Source of all values: a machine-learned model estimating the named method's output, not calculations or measurements. Some random noise has been added.

Within the estimated r2SCAN approximation, the segregation energy (energy change on moving the dopant from inside the semiconductor to its most stable interface site) for one P atom in place of a host Ge atom at the interface between HfC and Ge(111) (remark: an idealized interface) takes the value -2.3 eV.
The segregation energy (energy change on moving the dopant from inside the semiconductor to its most stable interface site) obtained with estimated r2SCAN for one H atom in an interstitial position at an interface site in the ScNi2Ga/Si(111) stack (remark: an idealized interface) is -1.87 eV.
With exchange and correlation described by estimated HSE06, the pair binding energy (energy of the isolated neutral defects minus that of the neutral pair) for the 1NN complex of the Al-on-Si substitution with the S interstitial in SiGe, ordered as zinc blende (the real alloy is random) is 0.5 eV.
With estimated r2SCAN, the interface segregation energy (referenced to the dopant inside the semiconductor, negative if the best interface site attracts it) for a single Bi atom replacing Si at the interface of HfGe on Si(111) (remark: an idealized interface) is about -1.0 eV.
We consider interstitial Ni at the junction of amorphous Y2Zr2O7 and Si3Ge(001) (remark: an idealized interface; a learned potential made the glass), for which the estimated r2SCAN segregation energy (energy change on moving the dopant from inside the semiconductor to its most stable interface site) is -0.1 eV.
Applied to zinc-blende ZnS containing one Cl atom in an interstitial position and one Pt atom in an interstitial position as nearest neighbours (remark: all defects neutral), estimated HSE06 gives the defect-defect binding energy as 2.9 eV.
For reference, the estimated HSE06 pairwise binding energy for P occupying one O site adjacent to interstitial N in bixbyite Y2O3 (remark: all defects neutral) is 3.43 eV.
In estimated r2SCAN+rVV10, the relaxed separation work associated with Au(001) on TiSi(110) (FeB structure) with 6.3e14 atoms/cm² of Al trapped beneath the film (remark: this method has passed no lab check, and failed one on pairs that react) is about 2.3 J/m².
Estimated HSE06 puts the trap binding energy (last interstitial only, all species neutral, positive if trapped) for a complex of one vacancy and one Mg on adjoining lattice sites in germanium after capturing the Hf interstitial at about 2.8 eV.
For an interstitial Fe atom at the boundary between Si(110) and a film of Er (remark: an idealized interface), the estimated r2SCAN dopant segregation energy (positive if the dopant prefers the semiconductor interior to every interface site) is -2.44 eV.
The estimated r2SCAN prediction for the segregation energy per atom (most stable interface position minus a position inside the semiconductor) of an interstitial Nb atom in the interfacial region of Yb (fcc)/SiGe(001) (remark: an idealized interface) is -3.7 eV.
Note on one Nb atom in an interstitial position at the junction of TaGe2 and Si(110) (remark: an idealized interface): segregation energy (energy change on moving the dopant from inside the semiconductor to its most stable interface site) with estimated r2SCAN is about -2.7 eV.
Based on estimated HSE06, the defect-defect binding energy for bulk 2H-WSe2 containing the P_Se substitutional defect and the Cl_i defect as nearest neighbours (remark: all defects neutral) is estimated at 1.9 eV.
The estimated HSE06 number for the pair binding energy of the 1NN complex of interstitial F with an interstitial Fe atom in hafnon, HfSiO4 (remark: all defects neutral) is 5.0 eV.
Result for rhombohedral LaAlO3 with one vanadium atom in place of a host La atom sitting right next to As at a site normally held by La (remark: all defects neutral), estimated HSE06 level, pair binding energy: about 0.6 eV.
For the binding energy (cost of moving the two defects far apart, all species neutral) for one Br atom in place of a host O atom with the N interstitial as its nearest neighbour in SrTiO3 (I4/mcm), the estimated HSE06 value is about 2.4 eV.
